Neural-network predictions (not simulated directly).

crystal  symmetry  theory  remark  result
MgIn on 6H-SiC(0001)  -  ML-r2SCAN with HSE06 band edges  this method failed a lab check  hole barrier 1.82 eV
GdMgFe3B6Ir6Ru  Cm  ML-r2SCAN meta-GGA  -  bulk over shear modulus 2.16